{"compound": "β-Al1.5Ga0.5O3/β-Al0.5In0.5GaO3 on β-Ga2O3(001)", "method": "an ML model of a dielectric-dependent hybrid with spin–orbit coupling", "remark": "this method failed a lab check", "electron barrier from the first layer into the second layer [eV]": -1.3}
{"compound": "orthorhombic Mg2ZrS", "space_group": "Cmcm", "method": "ML-r2SCAN", "Drude plasma frequency [eV]": 3.2}
{"compound": "Sr2GaSbS5", "space_group": "Pnma", "method": "ML-r²SCAN+rVV10", "remark": "without LO-TO splitting", "highest optical phonon frequency at Γ [cm^-1]": 393}
{"compound": "trigonal ZnAl4O7", "space_group": "P3m1", "method": "ML-r2SCAN", "electronic dielectric permittivity εel (r2SCAN meta-GGA)": 3.0}